orthorhombic V2MgO6 (#60), Mg-site Sc by ML-hybrid DFT (HSE06) (remark: further charges may be stable) -> trap level E_t − E_v (+/0) 2.7 eV
amorphous Sb–Te–Se (44 at.% Sb, 26 at.% Te and 30 at.% Se) by an ML model of a learned potential -> density 5.6 g/cm³
triclinic PdSrS6 (#2) by ML-r²SCAN+rVV10 -> CBM effective mass 1.0 m₀
β-Al0.75In0.5Ga0.75O3–β-(Al0.75Ga0.25)2O3 heterointerface, coherently strained to (001)-oriented β-Ga2O3 by an ML model of a dielectric-dependent hybrid + SOC (remark: this method failed a lab check) -> conduction band offset ΔE_c (positive if lower in β-Al0.75In0.5Ga0.75O3) 1.2 eV
orthorhombic CsPbBr3(010) with an AgScO2(0001) overlayer by ML-r²SCAN+rVV10 (remark: this method failed a lab check) -> separation work 1.1 J/m2
PbSn0.5Ti0.5O3–Ba0.5Pb0.5SnO3 heterointerface, coherently strained to (001)-oriented Sr0.5Pb0.5TiO3 by an ML model of a dielectric-dependent hybrid + SOC (remark: this method failed a lab check) -> valence band offset ΔE_v (positive if lower in Ba0.5Pb0.5SnO3) 0.7 eV
amorphous Si-Al-O-N (cation ratio Si:Al = 87:13, N/(N+O) = 0.4) by ML-DFT (r2SCAN) (remark: a learned potential made the glass) -> predicted band gap E_g including band-tail states 3.7 eV
CsCuO(110) with a BaF2(110) overlayer by ML-r²SCAN+rVV10 (remark: this method failed a lab check) -> separation work 0.4 J/m2
MgO2H2(0001) with a WS2(0001) overlayer by ML-r²SCAN+rVV10 (remark: this method failed a lab check) -> separation work 0.3 J/m2
PbBrF(001) with a WS2(0001) overlayer by ML-r²SCAN+rVV10 (remark: this method failed a lab check) -> separation work 0.3 J/m2
Y2Pd3GaSi4 (P-4m2) by ML-DFT (r2SCAN) -> bulk elastic modulus 131 GPa
Sr0.8Sb0.2O1.11N0.12/4H-SiC by ML-r²SCAN with hybrid band edges (remark: a learned potential made the glass; this method failed a lab check) -> conduction band offset ΔE_c (positive if lower in 4H-SiC) -0.7 eV
monoclinic PH13C4N6O6 (#14), (010) surface plane by ML-DFT (r2SCAN) -> ionisation energy 6.5 eV
tetragonal NiPt2Fe (#123), (111) surface plane by ML-DFT (r2SCAN) -> workfunction 5.1 eV
tetragonal ZnP2 (#96), P-site O, defect formation energy minimized over growth conditions by ML-r²SCAN with HSE06 band edges (remark: further charges may be stable) -> formation energy (E_F = E_g/2) 2.4 eV
tetragonal Pt4Ti3As4 (#121) by ML-DFT (r2SCAN) -> predicted VBM–CBM gap 0.9 eV
orthorhombic InPd5Sc2 (#55) by ML-DFT (r2SCAN) -> plasma frequency 3.1 eV
BaAg2RuF8 (P2/m) by ML-r²SCAN, quasi-harmonic to first order -> average linear CTE at 300 K (r2SCAN) 22 ×10⁻⁶ K⁻¹
Si-terminated 312 MAX-type Ti3SiC2(0001) covered by Os(0001) by ML-r²SCAN+rVV10 (remark: this method failed a lab check) -> ideal work of separation (W_sep) 4.7 J/m2
triclinic Cu3Ag3P2S8 (#1) by ML-DFT (r2SCAN) -> r2SCAN high-frequency relative permittivity 7.4
YAg(100) with a Mg(10-11) overlayer by ML-r²SCAN+rVV10 (remark: this method failed a lab check) -> separation work 1.9 J/m2
trigonal NiO2 (#164), O-site N by ML-hybrid DFT (HSE06) (remark: further charges may be stable) -> trap level E_t − E_v (0/−) 1.6 eV
β-(In0.125Ga0.875)2O3–β-AlIn0.25Ga0.75O3 heterointerface, coherently strained to (−201)-oriented β-Al0.5In0.25Ga1.25O3 by an ML model of a dielectric-dependent hybrid + SOC (remark: this method failed a lab check) -> valence band offset ΔE_v (positive if lower in β-AlIn0.25Ga0.75O3) 0.2 eV
orthorhombic perovskite-type LaInO3(001) covered by Zr(0001) by ML-r²SCAN+rVV10 with HSE06 band edges -> electron injection barrier 0.7 eV
EuPd3O4 (Pm-3n), (111) surface by ML-DFT (r2SCAN) -> workfunction 4.5 eV
AlAs/In0.5Al0.5As0.3125Sb0.6875 on GaSb(001) by ML-HSE06 + SOC (remark: this method failed a lab check) -> conduction band offset ΔE_c (positive if lower in AlAs) 0.3 eV
Ni3Si (I4/mmm) by ML-DFT (r2SCAN) -> ΔH_f -0.4 eV per atom
amorphous Ge–As–Se (39 at.% Ge, 7 at.% As and 54 at.% Se) by ML-r²SCAN+rVV10 (remark: a learned potential made the glass) -> density 4.5 g/cm³
cubic VTa3 (#223), (310) surface plane by ML-DFT (r2SCAN) -> E_ad of N using r²SCAN -3.1 eV
interface between V2Ga5 and InAlAs2(110) by ML-DFT (r2SCAN) -> γ_int 1.1 J/m2
1L WSi2N4 on a TaC(100) electrode by ML-r²SCAN+rVV10 with HSE06 band edges (remark: this method failed a lab check) -> electron injection barrier 0.4 eV
hexagonal V2K3Cl9 (#194) by ML-r²SCAN+U+rVV10 and HSE06 -> static dielectric constant ε_0 7